# Values estimated by a neural network for real and hypothetical materials

[ML-r2SCAN+rVV10] Ba2ZnO3(001) on a RuSb2(110) substrate (remark: this method failed a lab check): work of separation = 0.75 J/m²